All values below are estimates from a machine-learned model of what the named method would give, not calculations or measurements. Some random noise has been added.

We consider As_Al-V_O in corundum (Al2O3), for which the ML-estimated hybrid DFT (HSE06) binding energy of the complex (neutral defects, energy released on pairing) is 2.5 eV.
The solute segregation energy (energy with the dopant at its preferred interface site less that with it in the semiconductor) for one Mg atom in place of a host Si atom at an interface site in the V3Si/Si(110) stack (remark: an idealized interface), according to ML-estimated DFT (r2SCAN), is -2.71 eV.
Turning to the amorphous ZrO1.71N0.19/SiGe3(001) heterointerface hosting an interstitial Ta atom (remark: an idealized interface; a learned potential made the glass), the ML-estimated DFT (r2SCAN) interfacial segregation energy amounts to -2.8 eV.
Note that the ML-estimated DFT (r2SCAN) separation energy per unit area (after relaxation, impurity kept on the side that minimizes the energy) for the Cu3Au(111)/CrB-type VB(101) stack with O at 1/2 monolayer coverage between the layers (remark: not checked against measurements) is 0.17 J m⁻².
This section concerns Ge on B's site next to Se on As's site in cubic BAs (F-43m), whose binding energy E_b (energy cost of separating the pair) for neutral defects in ML-estimated hybrid DFT (HSE06) is 0.07 eV.
For the Mg(0001)/V-terminated A15-type V3Si(001) interface after the addition of 1.1e15 B atoms per square centimetre (remark: this method has passed no lab check, and failed one on pairs that react), ML-estimated r²SCAN+rVV10 gives the interfacial work of separation as 1.99 J m⁻².
Q: What is the ML-estimated DFT (r2SCAN) film-substrate work of separation (including relaxation, with the impurity remaining on the surface where it is more stable) for the Co(0001)/X2 oxyorthosilicate-type Y2SiO5(-111) boundary decorated with 11.9 atoms of O per square nanometre (remark: not checked against measurements)? A: 0.8 J m⁻².
If ML-estimated hybrid DFT (HSE06) is used for the nearest-neighbour pair of the Na_W substitutional defect and the Co adatom in WSe2 monolayer, the resulting binding energy (neutral pair relative to its separate neutral parts, positive if bound) is about 2.4 eV.
For a film of Pb(001) on TaN-terminated TaN(11-21) (ε-TaN type) with S impurities at 3.8e14 cm⁻² at the interface (remark: this method has passed no lab check, and failed one on pairs that react), the work of separation after relaxation at the ML-estimated r²SCAN+rVV10 level of theory is 1.0 J m⁻².
In ML-estimated DFT (r2SCAN), the solute segregation energy (energy with the dopant at its preferred interface site less that with it in the semiconductor) associated with one Na atom in an interstitial position at an interface site in the YGe (CrB type)/SiGe(001) stack (remark: an idealized interface) is -1.2 eV.
If ML-estimated hybrid DFT (HSE06) is used for the complex formed by bromine replacing silicon and yttrium replacing germanium in zinc-blende Si<sub>0.5</sub>Ge<sub>0.5</sub> (compositionally ordered alloy), the resulting complex binding energy (positive if bound) for neutral defects is 3.83 eV.
In ML-estimated hybrid DFT (HSE06), the complex binding energy (neutral defects, positive = bound) associated with the Pt_i-Se_Ge associate in zinc-blende SiGe (ordered arrangement of the alloy atoms) is 1.5 eV.
The predicted binding energy (positive if they attract) (between neutral defects) for a Sc–Al defect pair (Sc$_\text{i}$–Al$_\text{i}$) in diamond cubic Si (Fd$\bar{3}$m, #227), using ML-estimated hybrid DFT (HSE06), is 1.41 eV.
Within the ML-estimated DFT (r2SCAN) approximation, the relaxed interfacial work of separation for the interface between V(110) and Hf-terminated orthorhombic perovskite-type SrHfO3(101) containing a sheet density of 5.3e14 N atoms per cm² (remark: not checked against measurements) takes the value about 1.3 J m⁻².
